Q: What does ML-r²SCAN give for an isolated Ga solute atom in fcc gold?
A: The E_sol relative to the pure solute element is -0.22 eV.

Task: estimate the ML-HSE06 + SOC result for the SiGe (Ge fraction 0.875)–SiGe (Ge fraction 0.28125) heterointerface, strained to Si0.375Ge0.625 (001) (remark: this method failed a lab check).
Answer: barrier height for holes going from Si0.125Ge0.875 to Si0.71875Ge0.28125 0.46 eV

Q: What does ML-r²SCAN give for PdSi/c-BN(001)?
A: The interface energy is 3.87 J/m².

Task: estimate the ML-HSE result for the point defect V_{O} (q = 0) in CaPtIrO6 in No. 163 (oxygen chemical potential at its upper limit).
Answer: defect formation energy 2.52 eV

Q: What does ML-r²SCAN give for Ti3Sc3Sb2 in No. 155?
A: The E_form is -0.51 eV per atom.

Task: estimate the ML-r2SCAN+rVV10 with HSE06 band edges result for Pd(001) deposited on thortveitite-structured Y2Si2O7(111).
Answer: Schottky barrier Φn 3.08 eV

Q: What does ML-r²SCAN give for the (110) surface of HfZrSi2O8 in C2?
A: The E_surf is 1.25 J/m².

Q: What does ML-r2SCAN+rVV10 give for Cu6F in R-3?
A: The E_form is -0.26 eV per atom.

Task: estimate the ML-r2SCAN, quasi-harmonic to first order result for InCu4Zn8 in No. 139.
Answer: mean linear thermal expansion coefficient at room temperature from r2SCAN 20.0 10⁻⁶/K

Q: What does ML-r2SCAN with HSE06's shift give for amorphous Si54Hf46 oxide (remark: a learned potential made the glass; this method failed a lab check)?
A: The predicted optical band gap Eg from the Tauc plot is 6.04 eV.

Task: estimate the ML-r²SCAN result for CsUNbO6 in No. 74.
Answer: average electron effective mass 24.1 m0

Q: What does ML-r²SCAN give for NdRh3C in No. 221 (remark: without LO-TO splitting)?
A: The highest-frequency Γ mode without LO–TO splitting is 344 cm⁻¹.

Q: What does an ML model of a dielectric-dependent hybrid + SOC give for the Sr0.5Pb0.5TiO3–KTa0.75Nb0.25O3 heterointerface, strained to Ba0.5Pb0.5SnO3 (001) (remark: this method failed a lab check)?
A: The barrier height for electrons going from Sr0.5Pb0.5TiO3 to KTa0.75Nb0.25O3 is -0.07 eV.

Task: estimate the ML-r2SCAN+rVV10 result for amorphous arsenic-tellurium-selenium (25 at.% As, 34 at.% Te and 41 at.% Se) (remark: a learned potential made the glass).
Answer: ΔE_form 0.05 eV per atom

Q: What does ML-r2SCAN+rVV10 with HSE06 band edges give for P4_2/mnm IrO2(110)/R-3m RbDyS2(11-20), fit 2 (remark: this method failed a lab check; 4f levels left out)?
A: The Schottky barrier Φn is 1.88 eV.

Task: estimate the ML-r2SCAN with hybrid band edges result for amorphous Si0.8La0.2O1.16N0.5 on InP (remark: a learned potential made the glass; this method failed a lab check).
Answer: electron injection barrier 3.40 eV

Q: What does ML-HSE06 on a learned potential's paths give for S interstitial migration in RbLiZrS3 in No. 6 (path: the easiest)?
A: The E_mig is 0.58 eV.

Task: estimate the ML-r2SCAN+rVV10 with HSE06 band edges result for a Ti2CCl2 contact to ML ZrS3 (remark: this method failed a lab check).
Answer: Schottky barrier Φn 0.23 eV

Task: estimate the ML-r2SCAN with hybrid band edges result for the a-NdO0.6N0.6/Ga2AsP insulator-semiconductor interface (remark: a learned potential made the glass; this method failed a lab check; 4f levels left out).
Answer: electron injection barrier 0.22 eV

Task: estimate the ML-RPBE result for the (111) surface of Ni5SiBi in I4/mmm.
Answer: oxygen adsorption energy calculated with the RPBE functional 0.48 eV

Q: What does ML-r²SCAN give for Na2InBO4 in No. 82?
A: The average electron effective mass is 0.46 m0.

Q: What does ML-HSE give for Li on Zn's site in AgZn2GaTe4 in I-42m (remark: further charges may be stable)?
A: The acceptor level (0/-1) above Ev is 0.03 eV.

Q: What does ML-r²SCAN give for a (0 1 0)-oriented surface of Sr15MgZnGe7Rh14 in No. 43?
A: The electron work function is 2.41 eV.

Q: What does ML-HSE give for AlZrV2O6 in No. 146?
A: The predicted band gap Eg is 1.57 eV.

Task: estimate the ML-r2SCAN, quasi-harmonic to first order result for CsY2CuAs2Se7 in No. 2.
Answer: mean linear thermal expansion coefficient at room temperature from r2SCAN 17.6 10⁻⁶/K

Q: What does ML-HSE give for MgIn2O4 in P4122?
A: The predicted band gap Eg is 3.15 eV.

Task: estimate the ML-r²SCAN result for zirconium-titanium glass (53 at.% Zr and 47 at.% Ti) (remark: a learned potential made the glass; the modulus is about 15% above a fully relaxed glass's).
Answer: modulus of elasticity 69 GPa

Q: What does ML-HSE06+D3 give for ordered Cd0.5Mg0.5GeAs2 in No. 82?
A: The predicted band gap Eg is 1.10 eV.

Task: estimate the ML-HSE result for a (1 0 0)-oriented surface of ordered Cd0.25Zn0.75Te in No. 215 (from the bulk band edges).
Answer: IP 5.45 eV

Q: What does ML-r²SCAN give for the point defect V_{Se} (q = 0) in Y7SiSe5 in No. 63 (selenium chemical potential at its upper limit)?
A: The defect formation energy is 4.39 eV.

Task: estimate the ML-HSE result for O vacancy in Sr3SnO in Imma (remark: further charges may be stable).
Answer: donor level (+1/0) above Ev 0.17 eV

Q: What does ML-r2SCAN with HSE06 band edges give for PdTe2 on O-terminated diamond(001) (remark: this method failed a lab check)?
A: The Schottky barrier Φn is 2.53 eV.